Machine-learning estimates, not calculations

Formula	Case	Theory	Pair binding energy (positive means attraction) for neutral pair from neutral constituents [eV]
monoclinic hafnium oxide	Ti_Hf–As_O	ML-estimated HSE06 hybrid DFT	0.8